Every entry in this file is a machine-learned estimate of what the listed functional would return, not a calculated or measured result. Some random noise has been added.

Based on ML-estimated DFT-r2SCAN, the relaxed interfacial work of separation for a layer of Ba (110) on a substrate of Ni2Si (210) with S at a coverage of 2.29 ML sandwiched between them (remark: not checked against measurements) is estimated at 0.0 J/m^2.
In the ML-estimated r2SCAN+rVV10 description of In (101) bonded to B-terminated TaB2 (0001) with 2.7e14 atoms/cm² of Ti in between (remark: this method has passed no lab check, and failed one on pairs that react), the work of separation (relaxed, with the impurity staying on whichever surface gives the lower energy) is about 2.2 J/m^2.
If ML-estimated DFT-r2SCAN is used for B-terminated ScB2 (11-21) coated with Mg (0001), with Zr at 1/4 monolayer coverage at the boundary (remark: not checked against measurements), the resulting relaxed work of separation (cost per unit area of detaching the film, with the impurity on the more favourable face) is 1.75 J/m^2.
Question: For Ag_i-Ag_B in h-BN (P63/mmc), what is the binding energy (positive if they attract) (between neutral defects) in ML-estimated DFT-HSE06? Answer: about 5.16 eV.
The ML-estimated DFT-r2SCAN segregation energy (dopant energy at the best interface site minus that inside the semiconductor) for the VRh/Si (100) heterointerface hosting a single Mo interstitial (remark: an idealized interface) is -3.3 eV.
In this work, the complex binding energy (positive if bound) for neutral defects for the complex formed by Sb on the Ge site and Zr on the Ge site in zinc-blende SiGe (ordered mixed crystal) at the ML-estimated DFT-HSE06 level is about 0.82 eV.
Our ML-estimated DFT-HSE06 estimate of the Eb (neutral pair from neutral constituents, energy released on pairing) for a nearest-neighbor F(As)–V(Al) pair in zinc blende aluminum arsenide is 3.75 eV.
The ML-estimated DFT-HSE06 number for the binding energy for neutral pair from neutral constituents (isolated defects minus complex) of the hafnium–carbon complex (Hf_Si–C_i) in zinc blende Si0.5Ge0.5 (an ordered alloy) is 2.0 eV.
The interstitial binding energy (relative to the existing neutral cluster and a distant neutral interstitial, positive if bound) for an interstitial Ta atom held at a monovacancy with two C substituted in its first shell in α-Ge, according to ML-estimated DFT-HSE06, is 5.4 eV.
